Surrogate-model predictions

| compound | theory | remark | work of separation [J m⁻²] |
|---|---|---|---|
| Co2MnGe(110) [Fm-3m]/AgAlO2(10-10) [P63/mmc] stack | ML-estimated r²SCAN+rVV10 | this method failed a lab check: work of separation | 1.49 |
| InSe(0001) [R3m]/PtO2(100) [Pnnm] stack | ML-estimated r²SCAN+rVV10 | - | 0.38 |
| I-4 Ti3Ge(110) on Pm-3m TmAu(111) | ML-estimated r²SCAN+rVV10 | - | 2.55 |
| Zr2Si(101) [I4/mcm]/RbNdSe2(10-11) [R-3m] stack | ML-estimated r²SCAN+rVV10 | this method failed a lab check: work of separation | 1.1 |
| V(110)/MnP-structured NiGe(210) interface | ML-estimated r²SCAN+rVV10 | this method has passed no lab check, and failed one on pairs that react | 3.84 |
| ZrSi2(010) [Cmcm]/Pt3Ge2(101) [Pnma] stack | ML-estimated r²SCAN+rVV10 | - | 2.94 |
| RbBr(100) [Fm-3m]/Sr2TiO4(001) [I4/mmm] stack | ML-estimated r²SCAN+rVV10 | - | 0.33 |
| Ta2C(0001) [P-3m1]/RbSmO2(10-11) [R-3m] stack | ML-estimated r²SCAN+rVV10 | this method failed a lab check: work of separation | 1.14 |
| V5Si3(101) [I4/mcm]/Ta2C(0001) [P-3m1] stack | ML-estimated r²SCAN+rVV10 | - | 4.89 |
| Fd-3m Ca2Nb2O7(110) on Fm-3m CeO2(110) | ML-estimated r²SCAN+rVV10 | - | 1.36 |
| LaGa2(0001) [P6/mmm]/PdAs2(111) [Pa-3] stack | ML-estimated r²SCAN+rVV10 | - | 3.28 |
| Fm-3m Cu(100) on F-43m InP(100) | ML-estimated r²SCAN+rVV10 | this method failed a lab check: work of separation | 2.58 |
| Re(10-10) [P63/mmc]/PdS2(001) [Pbca] stack | ML-estimated r²SCAN+rVV10 | this method failed a lab check: work of separation | 2.41 |
| Al(100) [Fm-3m]/CsBr(100) [Pm-3m] stack | ML-estimated r²SCAN+rVV10 | this method failed a lab check: work of separation | 0.17 |
| Fd-3m SrPd2(100) on P-3m1 Sc2C(0001) | ML-estimated r²SCAN+rVV10 | - | 2.76 |
| NaCl(110) [Fm-3m]/CaCN2(11-20) [R-3m] stack | ML-estimated r²SCAN+rVV10 | - | 0.41 |
| Ra(110) [Im-3m]/MgBe2N2(0001) [P-3m1] stack | ML-estimated r²SCAN+rVV10 | this method failed a lab check: work of separation | 0.46 |
| AlP(110) [F-43m]/CaNb2O6(100) [Pbcn] stack | ML-estimated r²SCAN+rVV10 | - | 0.46 |
| SiS2(100) [Ibam]/PtF4(010) [Fdd2] stack | ML-estimated r²SCAN+rVV10 | - | 0.48 |
| Nb3B2(100) [P4/mbm]/TaO2(110) [P42/mnm] stack | ML-estimated r²SCAN+rVV10 | - | 2.71 |
| Na(110) [Im-3m]/ZrO2(110) [Fm-3m] stack | ML-estimated r²SCAN+rVV10 | this method failed a lab check: work of separation | 0.72 |
| PtSn(10-10) [P63/mmc]/Ta2Se3(10-1) [P21/m] stack | ML-estimated r²SCAN+rVV10 | - | 0.67 |
| CuSe2(101) [Pnnm]/Cu2CdGeTe4(001) [I-42m] stack | ML-estimated r²SCAN+rVV10 | this method failed a lab check: work of separation | 0.57 |
| Fd-3m ZnGa2O4(111) on Cmcm InVO4(010) | ML-estimated r²SCAN+rVV10 | - | 1.18 |
| TaNi2(112) [I4/mmm]/In(110) [I4/mmm] stack | ML-estimated r²SCAN+rVV10 | - | 2.88 |
| Gd2BiO2(001) [I4/mmm]/Ir2Si(001) [Pnma] stack | ML-estimated r²SCAN+rVV10 | - | 3.31 |
| Pd(100) [Fm-3m]/VH2(110) [Fm-3m] stack | ML-estimated r²SCAN+rVV10 | - | 3.6 |
| VIr3(100) [Pm-3m]/Cu3Al(021) [Pmmn] stack | ML-estimated r²SCAN+rVV10 | - | 4.4 |
| Rh(111) [Fm-3m]/RbHoSe2(11-20) [R-3m] stack | ML-estimated r²SCAN+rVV10 | this method failed a lab check: work of separation | 1.75 |
| Ga(010)/rock salt-structured LiF(001) interface | ML-estimated r²SCAN+rVV10 | this method failed a lab check: a work of adhesion's change between two substrates | 0.23 |
| CuPd(110) on BeAl2O4(101) (olivine structure) | ML-estimated r²SCAN+rVV10 | this method failed a lab check: a work of adhesion's change between two substrates | 1.26 |
| Ni3Ge(111) [Pm-3m]/Rb2Se(111) [Fm-3m] stack | ML-estimated r²SCAN+rVV10 | this method failed a lab check: work of separation | 0.45 |